We used a machine-learned model to estimate what the named method would give for every value below; these are not calculations or measurements. Some random noise has been added.

At the ML-r2SCAN level, the solute segregation energy (energy with the dopant at its preferred interface site less that with it in the semiconductor) for the Mo8P5/Ge(001) interface with substitutional Ga on the Ge site (remark: an idealized interface) is -0.7 eV.
Applied to HfSi2 (C49) on Ge(001) with the H interstitial at the interface (remark: an idealized interface), ML-r2SCAN gives the minimum segregation energy (interface minus semiconductor interior, at the most favourable site) as -1.4 eV.
In the case of the LaSn3/Si(110) heterointerface hosting Ga on a host lattice site (remark: an idealized interface), the solute segregation energy (energy with the dopant at its preferred interface site less that with it in the semiconductor) from ML-r2SCAN is -1.4 eV.
The short answer is that the ML-r2SCAN best-site segregation energy for IrGa (relaxed from COD 1523837) on SiGe(110) with an interstitial Na atom at the interface (remark: an idealized interface) is -1.47 eV.
At the ML-r2SCAN level, the interfacial segregation energy (energy at the preferred interface site, taking the semiconductor interior as zero) for substitutional Ga on the Si site at the interface of Si(111) with an overlayer of Pb (remark: an idealized interface) is about -0.8 eV.
For the interface segregation energy (referenced to the dopant inside the semiconductor, negative if the best interface site attracts it) for C on the Si sublattice at the interface that Si(111) forms with Sc5Si3 (remark: an idealized interface), the ML-r2SCAN value is -1.3 eV.
As for substitutional N on the Si site at the amorphous CaO/Si(001) interface (remark: an idealized interface; a learned potential made the glass), the interfacial dopant segregation energy with ML-r2SCAN comes out at -1.5 eV.
System: the amorphous La2O3/Si(001) heterointerface hosting substitutional Ga (remark: an idealized interface; a learned potential made the glass); functional: ML-r2SCAN; bulk-to-interface transfer energy (dopant energy at the best interface site minus that in the semiconductor): about 0.2 eV.
[ML-r2SCAN] The dopant segregation energy for the Ag interstitial at the Pt/Ge(111) interface (remark: an idealized interface) is about -1.7 eV.
This section concerns an interstitial Zr atom at an interface site in the VIr3/SiGe(110) stack (remark: an idealized interface), whose interface segregation energy (lowest-energy interface site minus semiconductor bulk site) in ML-r2SCAN is -2.1 eV.
In the case of an interstitial F atom placed at the amorphous ErLaO3-on-Si(001) interface (remark: an idealized interface; a learned potential made the glass), the segregation energy from ML-r2SCAN is -1.70 eV.
